Values estimated by a neural network for materials that may not exist (not calculations)

- Mn3Cr(VO4)6 in R3, no. 146: ML-r²SCAN+U gap slope with pressure 15 meV/GPa
- phosphorus mononitride in Pmma, no. 51: ML-r²SCAN+rVV10 gap slope with pressure -46 meV/GPa
- Ba2AgN in Fm-3m, no. 225: ML-r²SCAN+rVV10 gap slope with pressure -39 meV/GPa
- SrGeTe2 in P2/c, no. 13: ML-r²SCAN+rVV10 gap slope with pressure -50 meV/GPa
- CuMgGaSe3 in Cc, no. 9: ML-r2SCAN meta-GGA gap slope with pressure 68 meV/GPa
- Bi6GeS10 in R-3m, no. 166: ML-r²SCAN+rVV10 gap slope with pressure -122 meV/GPa
- KCr3(WSe4)2(SeH)6 in R-3m: ML-r²SCAN+U gap slope with pressure -81 meV/GPa
- Dy2MgCrO6 in P-1, no. 2: ML-r²SCAN+U (remark: 4f levels left out) gap slope with pressure -3 meV/GPa
- KCuBr3 in P21/c, no. 14: ML-r²SCAN+rVV10 gap slope with pressure -65 meV/GPa
- Gd3NbO4S2Br2 in Pnma, no. 62: ML-r2SCAN meta-GGA gap slope with pressure 12 meV/GPa
- Mn3Ga(TeO4)6 in R3, no. 146: ML-r²SCAN+U gap slope with pressure 30 meV/GPa
- NaCa6GdF16 in P-6m2, no. 187: ML-r2SCAN meta-GGA gap slope with pressure 33 meV/GPa
- MnNb2V2O12 in P1, no. 1: ML-r²SCAN+U gap slope with pressure 26 meV/GPa
- chromium(II) bromide in Cmc21, no. 36: ML-r²SCAN+U+rVV10 gap slope with pressure -132 meV/GPa
- Ca3Mg2Mn2Sb4 in P-3m1, no. 164: ML-r²SCAN+rVV10 gap slope with pressure -36 meV/GPa
- CeNiBi in F-43m, no. 216: ML-r²SCAN+rVV10 gap slope with pressure -12 meV/GPa